Estimates, from a fitted model

# ML-estimated volume per atom [Å³]; ML-estimated coefficient of thermal conductivity [W/(m K)]; ML-estimated formation enthalpy [eV/atom]; ML-estimated Debye temperature θ_D [K]; ML-estimated fusion temperature [kelvin]
Ag2W3Se4, 20.0 2.15 -0.28 200 1445
LiAl2Ni, 12.60 98 -0.50 530 1460
SrPdS2, 22.4 2.17 -1.35 260 1425
Ag2P2MnO7, 12.45 1.30 -1.95 330 1055
Co2Mn0.97Fe0.03Al, 11.82 16.9 -0.34 460 1687
SrBPF10, 14.15 1.29 -3.26 280 533
Ca8H16Fe2O8Zn, 10.41 1.96 -1.44 470 1099
GdZrGe, 23.1 9.6 -0.82 280 2108
BaOS4 (space group C2/m), 24.6 1.23 -1.12 210 844
BaH2Ir4Pb6O20 (space group P21/c), 14.19 1.42 -1.14 220 1069
Sn0.25Ge0.75Se, 24.2 0.84 -0.33 200 807
H2AuC2S2N2Cl (space group P2_12_12_1), 16.18 1.50 0.06 170 477
In2Ni3P4O16, 11.24 3.80 -2.16 520 1590
Nd7Nb2BO17, 13.88 1.01 -3.52 410 2108
SbBr5, 36.6 0.79 -0.47 110 317
Hg3W3SeO12, 14.53 0.97 -1.56 220 1013
Na3BiS3, 23.5 0.91 -0.98 230 987
RbZnSO3F3, 14.59 1.17 -2.24 290 844
Y5Fe2B6, 14.86 5.2 -0.52 480 1823
Na4Si2S5 (space group P2_1/c), 21.9 1.60 -1.22 300 1006
Cs2Gd7, 45.2 2.40 0.01 110 1070
ZnH22SO15, 8.86 1.25 -1.16 350 483
TaCl3O, 23.4 1.06 -1.95 180 610
CsTe10H13N, 22.3 0.95 -0.13 140 479